However they are worded, all statements below give machine-learned estimates of the named method's results, not calculations or measurements. Some random noise has been added.

In this work, the separation energy per unit area (after relaxation, impurity kept on the side that minimizes the energy) for the Ni(111)/Pt-ended PtCoO2(0001) (delafossite structure) junction incorporating 6.3 atoms/nm² of Ti (remark: this method has passed no lab check, and failed one on pairs that react) at the ML-r2SCAN+rVV10 level is 4.26 J/m².
The value we adopt for the ML-r2SCAN+rVV10 relaxed separation energy per unit area of the interface between Rh(001) and B-ended NbB2(0001) (aluminium diboride structure) containing Cr at a coverage of 0.44 ML (remark: this method has passed no lab check, and failed one on pairs that react) is about 4.23 J/m².
The relaxed work of separation (cost per unit area of detaching the film, with the impurity on the more favourable face) for V(110) on LaInO3(100) (orthorhombic perovskite structure) with C at a dose of 1.4e15 cm^-2 where the two meet (remark: not checked against measurements), according to ML-r2SCAN, is about 0.8 J/m².
We report the ML-r2SCAN+rVV10 film-substrate work of separation (including relaxation, with the impurity remaining on the surface where it is more stable) for Cd(0001) on SiC(110) (zinc blende structure) with a sheet density of 3.1e14 S atoms per cm² trapped beneath the film (remark: this method failed its lab check) as about 1.3 J/m².
Modelling the Sb(0001)/matlockite-type LaOBr(001) junction incorporating 5.8e14 Mn atoms per square centimetre (remark: not checked against measurements) with ML-r2SCAN, one finds that the relaxed work of separation is 0.0 J/m2.
In this work, the work of separation (relaxed separated slabs minus the joined interface, per unit area, with the impurity on its preferred side) for a film of Al3Sc(111) on molybdenum disilicide-type WSi2(001) with 1/2 ML of B at the interface (remark: this method has passed no lab check, and failed one on pairs that react) at the ML-r2SCAN+rVV10 level is about 3.0 J/m².
